Please note that all values here are machine-learned estimates of the indicated method's results, not actual calculations or measurements. Some random noise has been added.

[surrogate HSE06 hybrid DFT] The binding energy (positive if they attract) (between neutral defects) for the Bi<sub>S</sub>-C<sub>S</sub> complex in zinc-blende ZnS (F-43m, #216) is 1.7 eV.
Our surrogate r2SCAN+rVV10 estimate of the work of separation (relaxed separated slabs minus the joined interface, per unit area, with the impurity on its preferred side) for TaB(111) covered first with fluorine impurities at 8.2e14 cm⁻² and then with Ru(0001) (remark: this method has passed no lab check, and failed one on pairs that react) is about 0.9 J/m².
At the surrogate r2SCAN+rVV10 level, the work of adhesion (energy per area to part the interface into relaxed surfaces, leaving the impurity where the energy is lower) for Nb(110) on V<sub>2</sub>C(111) with a sheet density of 6.7e14 nitrogen atoms per cm² where the two meet (remark: this method has passed no lab check, and failed one on pairs that react) is about 4.38 J/m².
Based on surrogate HSE06 hybrid DFT, the binding energy (positive if they attract) (between neutral defects) for the Na–vacancy complex (Na_i–V_Ge) in diamond-cubic Ge (#227) is estimated at about 1.3 eV.
The surrogate r2SCAN+rVV10 value of the impurity-modified work of separation for the Re(0001)/AlN(11-20) interface with 7.5 atoms/nm² of magnesium (remark: this method failed its lab check) is 2.10 J/m².
